Surrogate-model predictions

zincite (zinc oxide), (Sb_Zn + Cr_i) complex
functional: ML-predicted HSE06 hybrid DFT
binding energy (neutral pair from neutral constituents, energy released on pairing): 0.64 eV

zinc-blende silicon carbide, (Al_Si + Sn_C) complex
functional: ML-estimated HSE06 hybrid DFT
binding energy ((Al_Si-Sn_C)^{••} formed from Al_Si^{×} + Sn_C^{••}, energy released on pairing): 1.4 eV

zinc-blende indium phosphide, (Hf_In + P_In) complex
functional: ML-predicted HSE06 hybrid DFT
binding energy ((Hf_In-P_In)^{•} formed from Hf_In^{•} + P_In^{×}, energy released on pairing): 0.27 eV

InGaZnO4 (P2/m), N on O's site next to interstitial Be, an ordered alloy
functional: estimated HSE06 hybrid DFT
binding energy ((N_O-Be_i)^{••••••} formed from N_O^{••••} + Be_i^{••}, energy released on pairing): -2.21 eV

HZO (Pc, no. 7), (Cu_Hf + Y_Hf) complex, ordered arrangement of the alloy atoms
functional: ML-estimated HSE06 hybrid DFT
binding energy (Fermi level in the middle of the gap, energy released on pairing): -0.1 eV

monoclinic zirconia (P21/c, no. 14), (Al_Zr + Cl_i) complex
functional: surrogate HSE06 hybrid DFT
binding energy (Fermi level in the middle of the gap, energy released on pairing): 0.96 eV

diamond (carbon), (Cl_C + V_C) complex
functional: ML-predicted HSE06 hybrid DFT
binding energy (Fermi level in the middle of the gap, energy released on pairing): 8.63 eV

diamond cubic Si (Fd-3m), interstitial Cl next to interstitial O
functional: ML-estimated HSE06 hybrid DFT
binding energy ((Cl_i-O_i)^{•} formed from Cl_i^{•} + O_i^{×}, energy released on pairing): 0.72 eV

boron nitride (F-43m, no. 216), (C_N + In_B) complex
functional: surrogate HSE06 hybrid DFT
binding energy (neutral pair from neutral constituents, energy released on pairing): 0.68 eV

bixbyite In2O3 (Ia-3), Mn on In's site next to interstitial Be
functional: estimated HSE06 hybrid DFT
binding energy ((Mn_In-Be_i)^{••} formed from Mn_In^{×} + Be_i^{••}, energy released on pairing): 0.34 eV

rhombohedral LaAlO3 (R-3c), P on Al's site next to interstitial C
functional: ML-HSE06 hybrid DFT
binding energy ((P_Al-C_i)^{••••} formed from P_Al^{••} + C_i^{••}, energy released on pairing): 0.11 eV

hafnium silicate (I41/amd, no. 141), (W_Hf + H_i) complex
functional: estimated HSE06 hybrid DFT
binding energy ((W_Hf-H_i)^{•••} formed from W_Hf^{••} + H_i^{•}, energy released on pairing): -0.65 eV

theta-alumina (C2/m, no. 12), (C_O + In_Al) complex
functional: ML-HSE06 hybrid DFT
binding energy ((C_O-In_Al)^{••} formed from C_O^{••} + In_Al^{×}, energy released on pairing): 0.43 eV

alpha-quartz silica (P3221, no. 154), (Be_Si + P_Si) complex
functional: ML-predicted HSE06 hybrid DFT
binding energy (neutral pair from neutral constituents, energy released on pairing): 5.9 eV

zinc-blende gallium antimonide (F-43m, no. 216), (Cu_i + Cu_i) complex
functional: surrogate HSE06 hybrid DFT
binding energy ((Cu_i-Cu_i)^{×} formed from Cu_i^{•} + Cu_i^{•} + 2 e⁻, energy released on pairing): 0.04 eV

wurtzite GaN (P63mc), K on Ga's site next to a vacancy of N
functional: ML-HSE06 hybrid DFT
binding energy ((K_Ga-V_N)′ formed from K_Ga′′ + V_N^{•}, energy released on pairing): 2.58 eV

cuprite cuprous oxide, (Li_Cu + Be_i) complex
functional: ML-estimated HSE06 hybrid DFT
binding energy ((Li_Cu-Be_i)^{•} formed from Li_Cu^{×} + Be_i^{•}, energy released on pairing): 0.2 eV

antiferrodistortive strontium titanate, (C_O + Na_Sr) complex
functional: estimated HSE06 hybrid DFT
binding energy ((C_O-Na_Sr)′′ formed from C_O′ + Na_Sr′, energy released on pairing): -0.18 eV

HfO2 (Pca21), As on O's site next to W on Hf's site
functional: ML-estimated HSE06 hybrid DFT
binding energy (Fermi level at the conduction band minimum, energy released on pairing): -0.24 eV

β-silicon nitride, (Ti_Si + Zr_Si) complex
functional: ML-HSE06 hybrid DFT
binding energy (Fermi level in the middle of the gap, energy released on pairing): 0.09 eV

hexagonal La2O3 (P-3m1), Al on La's site next to Mn on La's site
functional: estimated HSE06 hybrid DFT
binding energy ((Al_La-Mn_La)^{••} formed from Al_La^{•} + Mn_La^{•}, energy released on pairing): 0.38 eV

CuAu-I ordered InGaAs2 (P-4m2, no. 115), (Hf_Ga + Sc_In) complex, ordered arrangement of the alloy atoms
functional: ML-predicted HSE06 hybrid DFT
binding energy ((Hf_Ga-Sc_In)^{•} formed from Hf_Ga^{•} + Sc_In^{×}, energy released on pairing): 0.02 eV

cubic gallium phosphide, (V_P + V_P) complex
functional: estimated HSE06 hybrid DFT
binding energy (neutral pair from neutral constituents, energy released on pairing): 1.45 eV

wurtzite BeO (P63mc), O on Be's site next to interstitial Na
functional: ML-predicted HSE06 hybrid DFT
binding energy ((O_Be-Na_i)^{×} formed from O_Be′ + Na_i^{•}, energy released on pairing): 2.25 eV

rutile GeO2 (P42/mnm), I on O's site next to Ti on Ge's site
functional: ML-HSE06 hybrid DFT
binding energy ((I_O-Ti_Ge)^{•••} formed from I_O^{•••} + Ti_Ge^{×}, energy released on pairing): 0.4 eV

cubic gallium arsenide, (Sn_Ga + Fe_i) complex
functional: ML-estimated HSE06 hybrid DFT
binding energy ((Sn_Ga-Fe_i)^{••} formed from Sn_Ga^{•} + Fe_i^{•}, energy released on pairing): -0.38 eV

ceria (CeO2) (Fm-3m), F on O's site next to interstitial N
functional: ML-estimated HSE06 hybrid DFT
binding energy (neutral pair from neutral constituents, energy released on pairing): 1.72 eV

β-Ga2O3 (C2/m), vacancy of Ga next to interstitial Li
functional: estimated HSE06 hybrid DFT
binding energy (Fermi level in the middle of the gap, energy released on pairing): 2.8 eV

diamond-cubic germanium (Fd-3m, no. 227), (Lu_Ge + Sn_Ge) complex
functional: ML-predicted HSE06 hybrid DFT
binding energy (Fermi level at the conduction band minimum, energy released on pairing): -0.05 eV

wurtzite AlN (P63mc), Fe on Al's site next to Ge on Al's site
functional: ML-predicted HSE06 hybrid DFT
binding energy ((Fe_Al-Ge_Al)′′ formed from Fe_Al′ + Ge_Al′, energy released on pairing): -0.07 eV

molybdenite (molybdenum disulfide) (P63/mmc, no. 194), (Cu_Mo + C_i) complex
functional: ML-predicted HSE06 hybrid DFT
binding energy (Fermi level at the conduction band minimum, energy released on pairing): 1.81 eV

Si2N2O (Cmc21), F on O's site next to Te on N's site
functional: estimated HSE06 hybrid DFT
binding energy ((F_O-Te_N)^{••} formed from F_O^{•} + Te_N^{•}, energy released on pairing): -0.23 eV